ML-r2SCAN+rVV10 gives Fr2CeI6 (Pnna) a heat of formation of -1.54 eV/atom.